Estimates for ideal, clean interfaces

At the ML-predicted r2SCAN+rVV10 level, Pm-3m VRh3(100) on Aem2 Bi2TeO5(100) (remark: this method failed a lab check: work of separation) shows an ideal work of separation of 2.16 J m-2.

According to ML-predicted r2SCAN+rVV10, Fm-3m K2SnCl6(111) on Fm-3m Tl2PtCl6(111) has an ideal work of separation of 0.33 J m-2.